Task: estimate the ML model of a learned potential result for amorphous Si-La-Sr-O (cation ratio Si:La:Sr = 50:45:5).
Answer: density ρ 4.46 g/cm3

Q: What does an ML model of a learned potential give for amorphous selenium-sulfur (55 at.% Se and 45 at.% S)?
A: The density ρ is 3.19 g/cm3.

Q: What does an ML model of a learned potential give for amorphous Ge44Si11Se32S13?
A: The density ρ is 4.00 g/cm3.

Q: What does an ML model of a learned potential give for amorphous Si₃₁.₂Sr₅.₉O₅₂.₂N₁₀.₇?
A: The density ρ is 2.77 g/cm3.